These calculated values have been blurred a little, so none is exact

rhombohedral YOF, P_int with charge +5
functional: approximate r2SCAN
remark: r2SCAN's barrier changed by -0.77 eV from the smaller supercell to the larger, so it may not be converged in the cell's size; In r2SCAN another form that isn't compact lies up to 0.1 eV below the one that the barrier counts from; In r2SCAN the search met a form with two or more host atoms on other elements' sites, 4.0 eV under the path's top; The r2SCAN search in 96 sites also met a path whose top is at only about 1.8 eV; The lowest form's or the saddle's largest moves, in the smaller cell and then in HSE06, add up to over 0.8 Å, so HSE06's value is less sure
energy barrier for diffusion (excluding formation) (within the (0 0 1) plane): 2.95 eV

θ-Al2O3, +1 state of Au_i
functional: approximate HSE06
migration barrier (along [0 1 0]): 0.49 eV